Estimates, from a fitted model

Columns: ML-estimated band gap [eV]; ML-estimated static dielectric constant; ML-estimated Debye temperature θ_D [K]; ML-estimated bulk modulus [GPa]
NiCuO2, 1.72 10.6 439 150
Mn0.06Zn2.94SeO6, 3.66 9.7 360 90
TmLiS2, 3.63 14.6 315 54
V0.8Nd0.2TlI2O8, 2.58 17.4 226 33
Cd0.39Mg0.61Te, 2.60 8.4 175 39
InP0.91Sb0.09, 1.14 13.4 288 66
PdTa2Sr2Ba2F5, 1.35 11.3 242 63
Ho2S4Sr, 2.96 13.5 285 69
La0.95Fe0.05CoO2.968, 0.49 23.8 414 150
SnTe0.2S1.8, 1.63 15.2 221 31
AlBe2BaP3, 1.40 14.7 443 67
Zr2SeN2 (space group P63/mmc), 2.51 21.8 454 160
Ba2.76Eu0.24AlP3, 1.04 17.9 235 42
Ba2Fe0.75Sc0.25SbO6, 2.29 19.4 443 150
LiCo0.99Sr0.01O2, 1.91 12.1 650 160
HgTlTe2, 0.40 29.6 111 26